Surrogate-model predictions

compound  space group  case  method  remark  result
monoclinic HfO2  P2_1/c, monoclinic  Co_i-Na_i associate  ML-HSE06  shallow levels aren't counted  trap level Et − Ev (+1/+2) 3.88 eV
diamond cubic Si  -  Mn_i-Ni_i associate  surrogate HSE06  -  binding energy of the complex for neutral defects (isolated defects minus complex) 0.34 eV
monoclinic ZrO2  P21/c  Te on O's site next to interstitial Be  ML-predicted HSE06  shallow levels aren't counted  trap level Et − Ev (+2/+4) 1.54 eV
4H-SiC  -  Al_C-Cl_C associate  estimated HSE06  -  binding energy of the complex for (Al_C–Cl_C)^+1 formed from Al_C^-1 + Cl_C^+2 (isolated defects minus complex) 1.16 eV
α-Al2O3  R-3c  Cl on O's site next to Ta on Al's site  ML-estimated HSE06  -  binding energy of the complex for (Cl_O–Ta_Al)^-2 formed from Cl_O^+1 + Ta_Al^-3 (isolated defects minus complex) 2.26 eV
zinc-blende GaAs  F-43m  Se on As's site next to interstitial Mn  surrogate HSE06  -  binding energy of the complex for (Se_As–Mn_i)^+2 formed from Se_As^+1 + Mn_i^+1 (isolated defects minus complex) -0.24 eV
InP  F-43m  He migration by the interstitial mechanism, zinc-blende, charge +2  ML-HSE06  -  migration barrier 1.11 eV
argutite (GeO2)  -  Y_Ge-F_i associate  ML-predicted HSE06  -  binding energy of the complex for (Y_Ge–F_i)^-1 formed from Y_Ge^-1 + F_i^0 (isolated defects minus complex) 0.84 eV
wurtzite GaN  P63mc  In on Ga's site next to a vacancy of Ga  ML-predicted HSE06  -  binding energy of the complex for neutral defects (isolated defects minus complex) 0.11 eV
wurtzite ZnO  -  In_Zn-Li_i associate  ML-estimated HSE06  -  binding energy of the complex for neutral defects (isolated defects minus complex) -0.49 eV
C  Fd-3m  interstitial Cr next to interstitial vanadium (V, which isn't a vacancy)  ML-estimated HSE06  shallow levels aren't counted  trap level Et − Ev (-1/0) 4.88 eV
zircon-type HfSiO4  -  In_Si-La_Si associate  ML-estimated HSE06  shallow levels aren't counted  trap level Et − Ev (+1/+2) 0.18 eV